Machine-learning estimates, not calculations

h-boron nitride, nearest-neighbor S_N–Hf_B pair by estimated DFT-HSE06 (remark: shallow levels aren't counted) → (-/0) CTL above the VBM 5.45 eV